Compound & Symmetry & Method & Enthalpy of formation [eV/atom] \\
\hline
Ca2TiIr4Sn3 & P-4m2 & ML-DFT (r2SCAN) & -0.61 \\